Estimates, from a fitted model

Columns: ML-estimated bulk modulus [gigapascals]; ML-estimated thermal conductivity [W/(cm K)]
BaO9Sb7 is 40 0.0186
Sn0.94Te0.06Br2 is 19 0.0062
MnNa2F4 is 56 0.0244
LaIn2 is 56 0.088
V2Mo2O11 is 42 0.0401
CaCuS2 is 62 0.0243
Mg3Ga7Rh2 [C2/c] is 90 0.227
PtH is 210 0.452
Co3W3N is 360 0.0338
Al4SmIrGe2 is 100 0.154
As0.994O4P0.006Se0.008Y0.992 [I41/a] is 160 0.077
CaO6 is 25 0.0199
MgCoP2S7 is 29 0.0253
Bi2CuSe4 is 44 0.0059
Ni(CAs)2 is 42 0.146
Tm2Ti2Se7 is 57 0.0083
Ba17Cd12O29 is 90 0.0152
Rb0.2Cs0.8N3 is 18 0.0116
BaZr4Nb6Te24 is 35 0.0142
Na0.54Ca0.46Mg0.77Ti0.23Si2O6 is 110 0.0393
H3IBr2 is 6.8 0.0131
F4Ti0.95Pt0.05 is 21 0.0235
CsYF4 is 42 0.0189
YAgZnGe0.06As1.94 is 67 0.0168
I4Se is 10 0.0062
B0.67C0.14N0.86 is 90 0.233
V0.9Cr0.1 is 170 0.247
SrSnF6 is 23 0.0265
Si4Ir5 is 250 0.255
La0.45Fe0.55O2H [Pmn21] is 110 0.0316
Cs0.581Rb0.249Fe1.72Se2 is 22 0.0117
HfNb2Ga4 [I4/mmm] is 140 0.166